# Surrogate-model predictions for materials that may not exist

ML-r²SCAN+U and HSE06 run on BaTi3B4SO19 [P2_1/c, no. 14] finished: wavenumber ν̃ of the most intense IR line = 1213 cm^-1